Values estimated by a neural network for known or invented materials (not calculations)

We ran ML-r²SCAN+rVV10 on Sr(111) on YOF(0001) (rhombohedral oxyfluoride structure) (remark: this method failed a lab check) and found that its ideal work of separation is 0.42 J/m².